{"formula": "H25PbC22N3O8", "sg": "P-1", "xc": "ML-HSE", "formation energy [eV atom⁻¹]": -0.32}
{"formula": "GdSc17Ga6O36", "sg": "Cm", "xc": "ML-PBE0", "formation energy [eV atom⁻¹]": -3.28}